Predictions of a model fitted to DFT (not calculations):

Q: What does ML-DFT-r2SCAN give for PCr₄Se₈ (Imm2, no. 44)?
A: The crystal density is 5.2 g/cm³.

Q: What does ML-DFT-r2SCAN give for BaIr₂BAs (I4mm, no. 107)?
A: The crystal density is 10 g/cm³.

Q: What does ML-DFT-r2SCAN give for MgRhIn (P4₂/mmc, no. 131)?
A: The crystal density is 6.6 g/cm³.

Task: estimate the ML-DFT-r2SCAN result for Ca₂Sn₆As₁₁Pb₆Au₈ (R3̄m, no. 166).
Answer: crystal density 9.0 g/cm³